Machine-learning estimates for possibly hypothetical materials (not first-principles results).

Crystal, Space group, Method, Shear modulus [GPa]
scandium zirconium lutetium nitride ScZr2LuN4, "P2/m, monoclinic", ML-DFT (r2SCAN), 172
barium hafnium niobium oxide Ba3Hf4Nb4O21, "P3c1, trigonal", ML-DFT (r2SCAN), 62
Zn3Ga3Si2Sn4, "P4/mbm, tetragonal", ML-r²SCAN+rVV10, 16.7
Mn2AlCr3S8, R-3m, ML-DFT (r2SCAN), 38.4
Sr2Ta2AlNO11, P1, ML-r²SCAN+rVV10, 45.6
W2Ir5Pd, P63/mcm, ML-DFT (r2SCAN), 173
thorium technetium gallium hydride ThTcGaH2, "Cmcm, orthorhombic", ML-DFT (PBEsol), 46.6
Cr7VSc4B8C4, "Amm2, orthorhombic", ML-DFT (r2SCAN), 177
NiIn4, R-3m, ML-r²SCAN+rVV10, 24.1
AgPZrSe4, "Imma, orthorhombic", ML-DFT (r2SCAN), 15.7
ordered MnTe0.5Se1.5, "P-3m1, trigonal", ML-r²SCAN+rVV10, 17.1
nickel gallium boride Ni5Ga2B, "Pbam, orthorhombic", ML-r²SCAN+rVV10, 66